Estimates, from a fitted model

Columns: ML-estimated forbidden gap [eV]; ML-estimated energy of formation [eV atom⁻¹]; ML-estimated bulk modulus [GPa]; ML-estimated melting temperature [K]
Ag2In2SiSe3S3 | 2.05 -0.57 37 1099
ZrNbN3 | 1.55 -1.4 230 2245
RbYbZnS3 | 2.59 -1.7 35 1467
Cr2Fe0.95Ni0.05Se4 | 0.58 -0.60 64 1346
NiS1.9Se0.1 | 0.46 -0.42 90 1203
Si0.8Zn0.2S2 | 3.71 -0.8 25 1084
GaAgSe | 1.21 -0.41 56 989
Li10N3I (P-6m2) | 2.65 -0.60 41 1101